Compound & Space group & System & Functional & Ionization potential [eV] \\
\hline
Na2RaMgP2O8 & P-3 & (10-10) surface plane, from the bulk band edges & ML-HSE06 & 6.61 \\
CaFe2O4-type Gd2BaO4 & - & (101) surface plane, from the bulk band edges & ML-r2SCAN & 4.62 \\
InBi3O6 & Cmc21 & (100) surface plane, from the bulk band edges & ML-HSE06 & 5.94 \\
ZnGa2VO6 & C2/c & (11-1) surface, from the bulk band edges & ML-HSE06 & 7.47 \\